Predictions of a model fitted to DFT (not simulated directly)

crystal & space group & functional & result \\
\hline
Sc4Bi8IrPd2Ru & Amm2 & ML-DFT-r2SCAN & optical reflectivity R at 550 nm 55.1 % \\
Rh₃Pt₂Cu₁₀La₅ & No. 107 & ML-r²SCAN+rVV10 & net spin moment 0.000 μ_B/atom \\